Surrogate-model predictions (not calculations):

Formula; Symmetry; System; Functional; Remark; Result
a-B18Fe66Ni16; -; -; ML-r2SCAN; a learned potential made the glass; mass density (ρ) 7.58 g/cm³
glassy As37Ge12Sb10Se41; -; -; ML-r2SCAN+rVV10; a learned potential made the glass; formation energy per atom -0.05 eV per atom
Sr0.5Ca0.5TiO3/PbHf0.5Ti0.5O3 heterostructure on YScO3(001); -; -; an ML model of a dielectric-dependent hybrid with spin–orbit coupling; this method failed a lab check; valence band step from PbHf0.5Ti0.5O3 to Sr0.5Ca0.5TiO3 -0.85 eV
GaYCaGeO6; Pc; -; ML-r2SCAN; -; high-frequency dielectric constant ε∞ (r2SCAN) 4.05
Nb2VTe4 (niobium vanadium telluride); P2_1/m; -; ML-r2SCAN+rVV10; -; ħω_p 1.33 eV
NdCu3Mo4O12 (neodymium copper molybdenum oxide); Im-3; -; ML-r2SCAN; -; shear modulus G 98 GPa
Mg2Cr5Pd4; P63/mcm; Mg migration by the vacancy mechanism, path: the easiest; ML-r2SCAN on a learned potential's paths; -; Em 0.84 eV
TiSe2 contact to 1L-PdS2; -; -; ML-r2SCAN+rVV10 with HSE06 band edges; this method failed a lab check; barrier height ΦBn 1.34 eV
LiGaBi intermetallic; I4_122; -; ML-HSE06; -; predicted VBM–CBM gap 0.07 eV
LaNi3/Ga2AsSb(110) interface; -; -; ML-r2SCAN; -; interfacial energy -0.89 J/m2
MgPt3Zn8; Cm; -; ML-r2SCAN; -; shear modulus G 44.2 GPa
Mn5Si3 on Ge(111); -; -; ML-r2SCAN; -; interfacial energy 2.29 J/m2